Machine-learning estimates, not calculations

ML-estimated r²SCAN+rVV10 run on P213 CoSi(110) on Fm-3m Pd(111) finished: W_sep = 4.08 J/m²
ML-estimated r²SCAN+rVV10 run on Ca3PN(110) (Pm-3m)/Si3Ge(112) (P-4m2) [diamond structure (110)] interface finished: W_sep = 1.26 J/m²